Cs2TeCl4 [P4/mmm], at 300 K; ML-r2SCAN+rVV10; lattice component of thermal conductivity (κl): 0.66 W/m·K
BeInGaSe4 [I-4]; ML-r2SCAN and r2SCAN+rVV10; birefringence Δn: 0.029
Au6 Co2 Mg21 Mn18 [No. 25]; ML-r²SCAN; reflectivity (650 nm): 63.9 %
Ba10 Cr3 Mn5 Si2 Te30 [No. 115]; ML-r2SCAN+U; imaginary part of the interband dielectric function at 1 eV: 3.58